Neural-network predictions for possibly hypothetical materials:

ML-DFT-r2SCAN run on Ca8Al3SiPd12 (R-3m) finished: minimum plasma frequency = 3.05 eV
ML-r²SCAN+rVV10 run on Ac6SnAs2Se3 (C2/m, No. 12) finished: Fermi-level DOS including spin-orbit effects = 0.325 per eV per atom
ML-DFT-r2SCAN run on Ra5(AsO4)3Cl (P-1), at 300 K finished: lattice contribution to the thermal conductivity with 100 nm grains = 0.69 W/m-K
ML-DFT-r2SCAN run on lanthanum tantalum nickel silicide (LaTa2NiSi) (I4mm, No. 107) finished: speed of longitudinal sound waves = 4.48 km/s